# Machine-learning estimates for possibly hypothetical materials

When cubic GaN(110)/Ca3SiO(100) is calculated with ML-r2SCAN+rVV10 with HSE06 band edges, the Ev(GaN) - Ev(Ca3SiO) is -2.48 eV.
We ran ML-HSE06 on the (121) surface plane of Li3CuS2 (space group Ibam) (from the bulk band edges) and found that its IP is 4.78 eV.
When Mg3Ni2AuIn3 (space group P-62m) is calculated with ML-r2SCAN, the G-modulus is 34.4 GPa.
When the (101) surface plane of ScRhB2 (space group Pnma) is calculated with ML-r2SCAN, the surface energy γ is 2.16 J/m².